Rough figures, taken from calculations and perturbed at random

We ran approximate HSE06 on a complex of F on the O site and substitutional Zr on the In sublattice in bixbyite In2O3 and found that its binding energy (positive if they attract) (F_O(+1) + Zr_In(+1) → F_O–Zr_In(+2)) is -0.38 eV.
We ran approximate HSE06 on La at an Al site beside Hf at an Al site in α-Al2O3 and found that its 0/-1 thermodynamic level below the CBM is 0.95 eV.
When a nearest-neighbor pair of C replacing a N atom and C in place of one B atom in cubic BN is calculated with approximate HSE06, the transition level above valence band (+1/0) is -0.02 eV.
When vanadium diffusing interstitially in α-quartz germanium(IV) oxide (charge state +2, unpaired electrons: 3) is calculated with approximate r²SCAN, the migration barrier height along [0 0 1] is 0.35 eV.
When interstitially diffusing P in the +1 charge state in GaAs (zinc-blende) is calculated with approximate r2SCAN, the diffusion barrier (in all three dimensions) is 0.91 eV.
We ran approximate HSE06 on the In_Ga-Zn_Ga complex in β-Ga2O3 and found that its defect-pair binding energy for In_Ga(0) + Zn_Ga(0) → In_Ga–Zn_Ga(0) is -0.07 eV.
When F_int^-1 in SrTiO3 (tetragonal) is calculated with approximate HSE06, the migration barrier (within the (1 1 0) plane) is 0.73 eV.
We ran approximate HSE06 on Ge at a site normally held by Si and a single Na interstitial side by side in α-quartz SiO2 and found that its charge-conserving binding energy for Ge_Si(0) + Na_i(+1) → Ge_Si–Na_i(+1) is -0.12 eV.
When substitutional Al on the Si site immediately neighbouring one N atom in place of a host O atom in Si2N2O [Cmc21] is calculated with approximate HSE06, the 0/-1 charge-state transition energy above the VBM is 1.3 eV.
We ran approximate r2SCAN on Sn on interstitial sites in charge state 0 in LaAlO3 (rhombohedral) (remark: r2SCAN's barrier changed by -0.60 eV from the smaller supercell to the larger, so it may not be converged in the cell's size) and found that its rate-limiting migration barrier (in all three dimensions) is 1.78 eV.
When Li replacing a Ga atom paired with a P_N substitution in wurtzite GaN is calculated with approximate HSE06 (remark: Li_Ga–P_N(+2) can rearrange into a lower defect; Li_Ga–P_N can rearrange into a lower defect), the binding energy associated with Li_Ga(+1) + P_N(+1) → Li_Ga–P_N(+2) is 4.3 eV.
We ran approximate HSE06 on vacancy-assisted Ge on Sn sites (with V_Sn) with charge -4 in SnO2 (rutile) (remark: r2SCAN's barrier changed by -0.31 eV from the smaller supercell to the larger, so it may not be converged in the cell's size) and found that its migration barrier (in all three dimensions) is 2.14 eV.